Estimated by a model fitted to DFT

Formula & Functional & Work of separation (WoS) [J m⁻²] \\
\hline
ZnSiAs2 (100) [I-42d]/La4Ti3O12 (10-14) [R-3] interface & ML-predicted r2SCAN+rVV10 & 1.22 \\
WN (10-12) [P-6m2]/Ir (100) [Fm-3m] interface & ML-predicted r2SCAN+rVV10 & 5.89 \\